Estimated by a model fitted to DFT

{"compound": "AlN", "system": "Co-Fe pair (Coᵢ–Fe_Al)", "method": "surrogate hybrid DFT (HSE06)", "pairing energy for neutral defects (isolated defects minus complex) [eV]": 2.47}